Learned estimates of DFT results (not simulated directly)

compound & symmetry & system & theory & remark & result \\
\hline
Mg(VO)$_{2}$(AsO$_{4}$)$_{2}$ & P2$_{1}$/c & - & ML-hybrid DFT (HSE06) & - & high-frequency dielectric constant ε$_{∞}$ 3.52 \\
AgTaTeO$_{6}$(011) surface & Ima2 & - & ML-r2SCAN+rVV10 & - & specific surface energy 1.26 J/m² \\
VN(100)/monolayer PbI$_{2}$ & - & - & ML-r2SCAN+rVV10 & - & unrelaxed interfacial cleavage energy 0.29 J/m² \\
amorphous La88Y12 oxynitride with 79% N & - & - & ML-r2SCAN+rVV10 & a learned potential made the glass & ΔE$_{f}$ -1.96 eV atom⁻¹ \\
Co$_{5}$Au$_{2}$(112) surface & C2/m & - & ML-DFT (r2SCAN) & - & WF 4.86 eV \\
CsIn8As7Se2 & P-4m2 & (001) surface & ML-DFT (r2SCAN) & - & valence band maximum below the vacuum level 2.12 eV \\
MgWO$_{3}$ & P$\bar{1}$ & neutral O vacancy (VO), O-rich & ML-PBE0 & - & energy of formation 5.40 eV \\
SrMgB$_{2}$O$_{5}$ & P2$_{1}$/c & Be at the B position (BeB) & ML-r2SCAN with HSE06 band edges & further charges may be stable & ε(0/1-) − E$_{v}$ 1.61 eV \\
a-In$_{2}$O$_{3}$-ZnO-Ga$_{2}$O$_{3}$-SnO$_{2}$ (molar ratio 67.8:19.1:6.1:7) & - & - & ML-r2SCAN+rVV10 & a learned potential made the glass & ΔE$_{f}$ -1.77 eV atom⁻¹ \\
SrS(100) (Fm$\bar{3}$m)/InSb(100) (F$\bar{4}$3m), coincidence cell 2 & - & - & ML-r2SCAN+rVV10 with HSE06 band edges & - & valence band step from InSb to SrS -2.22 eV \\
a-Te$_{49}$Sb$_{39}$Ge$_{12}$ & - & - & ML-r2SCAN+rVV10 & a learned potential made the glass & density ρ 5.82 g/cm3 \\
Fe$_{9}$Rh$_{3}$B$_{4}$ & Pm & - & ML-DFT (r2SCAN) & - & ħω_p 2.84 eV \\